# ML estimates for real and hypothetical materials (not calculations)

the InAs$_{1-x}$P$_{x}$ (x = 0.875)/ZnS$_{0.3125}$Se$_{0.125}$Te$_{0.5625}$ heterojunction, strained to In$_{0.625}$Al$_{0.375}$As (001) was studied in ML-HSE06 + SOC (remark: this method failed a lab check), where its band offset CBM(ZnS$_{0.3125}$Se$_{0.125}$Te$_{0.5625}$) − CBM(InAs$_{0.125}$P$_{0.875}$) equals 0.67 eV.
Within ML-HSE06 + SOC, GaSb/Si0.96875Sn0.03125 on InP(001) (remark: this method failed a lab check) is found to have a band offset VBM(GaSb) − VBM(Si$_{0.96875}$Sn$_{0.03125}$) of 0.67 eV.